A fitted model's guesses for known or invented materials.

Crystal & Space group & Case & Method & Remark & Result \\
\hline
LaO$_{12}$P$_{2}$STa & #9 & - & ML-r2SCAN meta-GGA & - & r2SCAN high-frequency relative permittivity 2.9 \\
Sn(100) on C-ended Ti3AlC(001) (antiperovskite structure) & - & - & ML-r2SCAN+rVV10 & this method failed a lab check & interface separation energy 1.9 J m⁻² \\
Ge$_{2}$I$_{6}$Mg & #205 & - & ML-r2SCAN, quasi-harmonic to first order & - & mean linear thermal expansion coefficient at 300 K from r2SCAN 27 ×10⁻⁶ K⁻¹ \\
interface between Pt (111) and LiYF$_{4}$ (101) & - & - & ML-r2SCAN+rVV10 with HSE06 band edges & - & Schottky barrier Φ$_{n}$ 5.4 eV \\
glassy In$_{0.28}$Se$_{0.72}$ & - & - & ML-r2SCAN+rVV10 & a learned potential made the glass & energy of formation -0.4 eV per atom \\
amorphous 85.1SiO2·12.3SrO·2.6Ta2O5 & - & - & ML-HSE06 hybrid DFT & a learned potential made the glass & predicted E$_{g}$ (with band tails) 5.4 eV \\
Si0.90625Sn0.09375/Si0.875Sn0.125 on Ge(110) & - & - & ML-HSE06 + SOC & this method failed a lab check & CBM of Si$_{0.875}$Sn$_{0.125}$ relative to Si$_{0.90625}$Sn$_{0.09375}$ 0.0 eV \\
CaZrO$_{3}$ (001) on SrTl (110) & - & - & ML-r2SCAN+rVV10 & this method failed a lab check & work of separation per unit area 1.3 J m⁻² \\
glassy Al$_{0.53}$Sr$_{0.47}$O$_{1.265}$ & - & - & ML-r2SCAN+rVV10 & a learned potential made the glass & modulus of elasticity in tension 78 GPa \\
Al$_{2}$CrMoNi$_{4}$O$_{10}$ & #55 & - & ML-r2SCAN+U and HSE06 & - & static k value 10 \\
GeSi$_{2}$Ta$_{5}$ & #140 & (110) surface & ML-r2SCAN meta-GGA & - & surface energy σ 2.7 J m⁻² \\
In0.0625Al0.9375N/Al0.875Ga0.125N on Al0.0625Ga0.9375N(0001) & - & - & ML-HSE06 + SOC & this method failed a lab check & VBM of In$_{0.0625}$Al$_{0.9375}$N relative to Al$_{0.875}$Ga$_{0.125}$N -0.1 eV \\